ML estimates for known or invented materials

We ran ML-r2SCAN+rVV10 with HSE06 band edges on a cubic Fe₃O₄(111)/cubic CdTe(110) Schottky contact (remark: this method failed a lab check) and found that its electron barrier height is 0.18 eV.
When Na₃TaNb₂Ag₆Se₁₂ (711̄) (C2/c) (from the bulk band edges) is calculated with ML-HSE06, the ionisation energy is 5.38 eV.
When Bi(0001) on Zr-ended SrZrO3(010) (orthorhombic perovskite structure) is calculated with ML-r2SCAN+rVV10 with HSE06 band edges, the electron barrier height is 2.63 eV.
When Ca4Sb2Te (Pnma) is calculated with ML-r2SCAN+rVV10, the G is 23.2 GPa.
When SrMo₂As₂ (I4/mmm) is calculated with ML-PBEsol, the bulk resistivity at room temperature is 45.6 μΩ cm.
When KHoZnTe₃ (Cmcm) is calculated with ML-r2SCAN and r2SCAN+rVV10, the electronic dielectric constant is 6.39.
When a hexagonal MoP(101̄1)/tetragonal CaO₂(001) Schottky contact is calculated with ML-r2SCAN+rVV10 with HSE06 band edges (remark: this method failed a lab check), the electron barrier height is 3.83 eV.
When RbNdTe₂ (R3̄m) (temperature: 300) is calculated with ML-r2SCAN+rVV10, the isotopically pure average lattice thermal conductivity at 300 K (r2SCAN, BTE) is 2.55 W/mK.
We ran ML-r2SCAN+D3 on amorphous Ge12Te88 (remark: a learned potential made the glass) and found that its predicted bandgap energy with band tails omitted is 0.89 eV.
We ran ML-r2SCAN on WGe₂ in contact with InP(100) and found that its energy per unit interface area is 1.20 J/m2.
We ran ML-r2SCAN+rVV10 on monolayer BiOBr on Ti(10-10) and found that its unrelaxed work of separation W_sep is 1.81 J/m2.
We ran ML-HSE06 + spin-orbit coupling on Zn0.3125Cd0.6875Se/In0.25Ga0.75As0.625Sb0.375 on InP(001) (remark: this method failed a lab check) and found that its ΔEv (Zn₀.₃₁₂₅Cd₀.₆₈₇₅Se relative to In₀.₂₅Ga₀.₇₅As₀.₆₂₅Sb₀.₃₇₅) is -1.18 eV.
We ran ML-HSE06 on a learned potential's paths on nitrogen hopping between interstitial positions in C₂H₆N₈O₃Pb (P2₁/c) (ion charge: 2, path: the easiest) and found that its barrier height for migration is 0.74 eV.
We ran ML-r2SCAN on a neutral vacancy on the strontium sublattice in Sr₆AlNi₂Sn₁₈ (C2) (Sr-rich) and found that its E_form is 2.77 eV.
We ran an ML model of a dielectric-dependent hybrid + spin-orbit coupling on β-Al0.25Ga1.75O3/β-Ga2O3 on β-Al1.25In0.25Ga0.5O3(001) (remark: this method failed a lab check) and found that its ΔEv (β-Al₀.₂₅Ga₁.₇₅O₃ relative to β-Ga₂O₃) is 0.00 eV.
When Co₁₆Cu₁₃ (110) (I4̄3m) is calculated with ML-RPBE, the C adsorption energy (RPBE) is 2.19 eV.
We ran ML-r2SCAN on Dy₁₁In₆Ge₄ (I4/mmm) and found that its bulk modulus is 69 GPa.
We ran ML-r2SCAN on BaMg₂AuIn (I4mm) and found that its predicted band gap is 0.00 eV.
We ran an ML model of a dielectric-dependent hybrid + spin-orbit coupling on a β-(AlₓGa₁₋ₓ)₂O₃ (x = 0.375)/β-(AlₓIn₁₋ₓ)₂O₃ (x = 0.75) heterostructure grown on β-Al₀.₅In₀.₂₅Ga₁.₂₅O₃(010) (remark: this method failed a lab check) and found that its ΔEv (β-Al₀.₇₅Ga₁.₂₅O₃ relative to β-Al₁.₅In₀.₅O₃) is 0.28 eV.
We ran ML-r2SCAN+rVV10 with HSE06 band edges on Zr(0001) on ZrO2-ended BaZrO3(001) (cubic perovskite structure) and found that its electron barrier height is 0.63 eV.
We ran ML-r2SCAN+rVV10 with HSE06 band edges on the Ag(111)/YTaO₄(1̄11) interface and found that its electron barrier height is 1.72 eV.
When Sr3CaMg3Ge2O11 (Aea2) is calculated with ML-HSE06, the electronic dielectric constant is 3.13.
When Mo₄NiGe (I4̄2m) is calculated with ML-r2SCAN, the plasma energy is 3.17 eV.
We ran ML-r2SCAN on Fe5Rh2 (P-1) and found that its plasma energy is 4.81 eV.